Surrogate-model predictions

| formula | method | remark | work of separation [J m-2] |
|---|---|---|---|
| Nb3B2 (111) (P4/mbm)/TiSe (10-10) (P6_3/mmc) interface | ML-estimated r2SCAN+rVV10 | - | 2.83 |
| Ama2 Sr2SnS4(100) on P2/c InNbO4(010) | ML-estimated r2SCAN+rVV10 | - | 0.59 |
| CaSnO3 (01-12) (R-3)/CsAu (110) (Pm-3m) interface | ML-estimated r2SCAN+rVV10 | - | 0.54 |
| Pm-3m SmRh(110) on Fm-3m InTe(110) | ML-estimated r2SCAN+rVV10 | - | 1.82 |
| ScAl3 (100) (Pm-3m)/InP (100) (F-43m) interface | ML-estimated r2SCAN+rVV10 | this method failed a lab check: work of separation | 2.2 |
| Er (10-11) (P6_3/mmc)/BaTiF6 (11-20) (R-3m) interface | ML-estimated r2SCAN+rVV10 | this method failed a lab check: work of separation | 2.47 |
| YAg (110) (Pm-3m)/ThNiSn (110) (F-43m) interface | ML-estimated r2SCAN+rVV10 | this method failed a lab check: work of separation | 2.26 |
| Al (100) (Fm-3m)/CrN (100) (Fm-3m) interface | ML-estimated r2SCAN+rVV10 | this method failed a lab check: work of separation | 1.41 |
| WC (10-10) (P-6m2)/InAs (100) (F-43m) interface | ML-estimated r2SCAN+rVV10 | this method failed a lab check: work of separation | 2.17 |
| Fd-3m LaRu2(111) on P-4m2 HgCdTe2(001) [zincblende (100)] | ML-estimated r2SCAN+rVV10 | this method failed a lab check: work of separation | 2 |
| Fddd TiSi2(010) on P63/mmc WS2(0001) | ML-estimated r2SCAN+rVV10 | this method failed a lab check: work of separation | 0.42 |
| CoAl (110)–molybdenum disilicide-structured MoSi2 (001) interface | ML-estimated r2SCAN+rVV10 | this method has passed no lab check, and failed one on pairs that react | 3.83 |
| CuAu (110) (P4/mmm)/GaAs (110) (F-43m) interface | ML-estimated r2SCAN+rVV10 | this method failed a lab check: work of separation | 1.44 |
| SrMoO4 (112) (I4_1/a)/Sr2PdO3 (001) (Immm) interface | ML-estimated r2SCAN+rVV10 | - | 0.76 |
| Ir2P (100) (Fm-3m)/Al4C3 (0001) (R-3m) interface | ML-estimated r2SCAN+rVV10 | this method failed a lab check: work of separation | 3.53 |
| Co (110) (Fm-3m)/TiAl3 (112) (I4/mmm) interface | ML-estimated r2SCAN+rVV10 | - | 4.34 |